Surrogate-model predictions for materials that may not exist

At the ML-HSE06 level, NaSrScSi2O7 (P21/m) shows a predicted Eg of 6.59 eV.
According to ML-HSE06, Li₆S₃I₂ (#14) has a predicted Eg of 3.49 eV.
According to ML-HSE06, K₂PbCuF₈ (#2) has a predicted Eg of 3.84 eV.
At the ML-HSE06 level, Sn3GeS6 (P21/m) shows a predicted Eg of 0.90 eV.